amorphous Al56As44 oxynitride with 11% N by ML-r²SCAN (remark: a learned potential made the glass) → formation energy -2.4 eV/atom
amorphous Ni53Al39Hf8 oxide by ML-r2SCAN+rVV10 (remark: a learned potential made the glass) → density 5.1 g/cm³
Sb2S6O21 (P-1) by ML-r2SCAN+rVV10 → hole mass 10 m_e
ordered HgTe0.25Se0.75 (I-42m) by ML-r2SCAN+rVV10 → predicted band gap 0.0 eV
CdTe/MgSe0.5625S0.4375 heterojunction (substrate: ZnTe(001)) by ML-HSE06 + SOC (remark: this method failed a lab check) → electron barrier from the first layer into the second 0.5 eV
Au2Ga3 (P4/mbm), (221) slab by ML-r²SCAN → surface energy 0.7 J/m2
LaMgAl (Pnma), neutral Al vacancy, Al-rich by ML-r²SCAN → formation energy 1.8 eV
amorphous Y25S14Se53Te8 by ML-r²SCAN (remark: a learned potential made the glass) → static dielectric constant 19
glassy Si23.6Al6.7B3.2La1.8O64.7 by ML-r2SCAN+rVV10 (remark: a learned potential made the glass) → formation energy -3.0 eV/atom
YMnO2(BO3) (P-1) by ML-r2SCAN+U → bulk modulus 169 GPa
VSe2/1L-MoSSe (S side down) contact by ML-r2SCAN+rVV10 → unrelaxed work of separation 0.3 J/m²
cubic Li2S (111)/rhombohedral RbErS2 (0001) junction by ML-r2SCAN+rVV10 (remark: this method failed a lab check) → work of separation 0.2 J/m²